Estimates, from a fitted model

# ML-estimated band gap [electron volts]; ML-estimated enthalpy of formation [eV/atom]
V₀.₉₅Sb₀.₀₅As₃Se₁₀, 1.23, -0.20
Na₁₁Be₂BP₆, 1.86, -0.50
AlO (aluminum(II) oxide), 3.61, -2.82
Co(CN)₂, 3.38, 0.31
HoSc₂BiW₃O₁₅, 3.42, -2.72
AgZn₂GaO₀.₀₄Se₃.₉₆, 1.83, -0.67
ReNa1.84K0.16Cl6, 2.09, -1.40
TaAg₃Se₄, 2.26, -0.45
InAsSnS, 0.60, -0.39
K₂Pd₀.₀₅Pt₀.₉₅Br₆, 1.75, -1.14
Cs₂ReH₉, 5.07, -0.24
Ga₁.₇Sb₀.₃Te₀.₀₃, 0.71, -0.08
AgErSe₃Tl₂, 1.22, -0.93
Mo₀.₂₉Ru₀.₇₁S₂, 1.30, -0.65
Na₃As₂Se₄, 2.11, -0.72
Li2Se0.8Cr0.2O4, 3.31, -1.72
BaGe₆N₈, 2.91, -0.37
HfP₂Se₇, 1.62, -0.54
KGaS₂ (potassium thiogallate), 3.65, -1.26
CsZn₂Br₅, 4.86, -1.41
LiMoBr5.25Cl0.75, 1.35, -0.96
Cs2DyLi3S4, 3.66, -1.73
MgHgC₄S₃.₈N₄Cl₀.₂, 3.50, 0.02
Ga₂NiSe₄, 1.17, -0.66